According to ML-r2SCAN, a ZrIr$_3$/c-BN(001) Schottky junction has an interfacial energy per unit area (γ$_{int}$) of 3.76 J m⁻².

According to ML-r²SCAN with HSE06 band edges, oxygen replacing fluorine in AlBa$_3$F$_9$ (Pnma, #62) (at the chemical potential limit most favorable to the defect) (remark: further charges may be stable) has a formation energy (E$_F$ = E$_g$/2) of 0.68 eV.

According to ML-r²SCAN with HSE06 band edges, an antimony vacancy in Ga$_2$SbP (R3m, #160) (at the chemical potential limit most favorable to the defect) (remark: further charges may be stable) has a formation energy (E$_F$ = E$_g$/2) of 1.50 eV.

At the ML-r2SCAN level, Au$_2$SrS$_4$ (I4$_1$/a, #88) shows a low-frequency dielectric constant of 11.2.

At the ML-r²SCAN with HSE06's shift level, a-Ge$_{20}$Sb$_{60}$S$_{20}$ (remark: a learned potential made the glass; this method failed a lab check) shows a predicted optical band gap (Tauc) of 0.27 eV.

According to ML-r²SCAN with HSE06's shift, amorphous Sn24Ga11Se65 (remark: a learned potential made the glass; this method failed a lab check) has a predicted optical band gap (Tauc) of 0.98 eV.

According to ML-r²SCAN+rVV10, Fe(110) grown on Yb(100) (remark: this method failed a lab check) has a work of separation (WoS) of 2.52 J m⁻².

At the ML-r²SCAN+rVV10 with HSE06 band edges level, R-3 CaSnO3(01-12) on Pm-3m KMnF3(100) shows a VBO (CaSnO$_3$ relative to KMnF$_3$) of -0.99 eV.

According to ML-r2SCAN, LuCoBi5 (P4/mmm) has a plasma frequency ω$_p$ of 4.14 eV.

At the ML-r²SCAN+rVV10 with HSE06 band edges level, ZnSe(110) covered by SrPd$_5$(10$\bar{1}$0) (remark: this method failed a lab check) shows a Schottky barrier Φ$_n$ of 0.98 eV.

At the ML-r²SCAN+rVV10 level, Tl2Ge2Se5 (C2/c) shows a predicted energy gap of 1.61 eV.

At the ML-RPBE level, the AgZnGa(111) surface (F$\bar{4}$3m, #216) shows a C adsorption energy (RPBE) of 4.12 eV.

At the ML-r²SCAN+rVV10 level, Na3YPu2Se6 (Pna21) shows a B$_0$ of 41.2 GPa.

According to ML-HSE06, Cu2Si2O5 (P21/c) has a predicted energy gap of 3.26 eV.

At the ML-r2SCAN level, the NiAlY(001) surface (Imma, #74) shows a γ$_{surf}$ of 1.51 J m⁻².

At the ML-r²SCAN+rVV10 level, Ga$_5$CuSe$_4$ (I$\bar{4}$, #82) shows a predicted energy gap of 0.62 eV.

At the ML-r²SCAN+rVV10 level, Zr$_2$Ni$_3$Sb$_4$Mo$_{15}$ (Pmmn, #59) shows a ΔE$_f$ of -0.13 eV/atom.

According to ML-r²SCAN+rVV10 with HSE06 band edges, ML Sb$_2$Te$_3$ on a Sn(101) electrode (remark: this method failed a lab check) has a Schottky barrier Φ$_n$ of -0.15 eV.

According to ML-r2SCAN, ZnPtSbO6 (P-31c) has a ΔE$_f$ of -1.08 eV/atom.

According to ML-r²SCAN+U, the (101) surface of Sr2MnSO6 (I4/m) (from the bulk band edges) has an ionisation energy of 3.40 eV.

At the ML-HSE06 + spin-orbit coupling level, In0.4375Ga0.5625As0.25Sb0.75/AlAs0.75Sb0.25 on In0.75Al0.25As(001) (remark: this method failed a lab check) shows a VBO (In$_{0.4375}$Ga$_{0.5625}$As$_{0.25}$Sb$_{0.75}$ relative to AlAs$_{0.75}$Sb$_{0.25}$) of 0.82 eV.

According to ML-HSE06, Pr3GaP2 (C2/m) (remark: 4f levels left out) has a predicted energy gap of 0.00 eV.

At the ML-r²SCAN+rVV10 level, the (0001) surface plane of In$_2$S$_3$ (indium sulphide) (R$\bar{3}$m, #166) (from the bulk band edges) shows an ionisation energy of 6.94 eV.

According to ML-r2SCAN, Ba3GdLuS6 (R-3c) has a high-frequency dielectric constant ε$_∞$ (r2SCAN) of 5.25.